- Cd₂Au₃Y₂ (Cmcm): ML-DFT-r2SCAN colour CIELAB (L*) 82
- CaMg₆Ag₄ (P-6m2): ML-DFT-r2SCAN colour CIELAB (L*) 92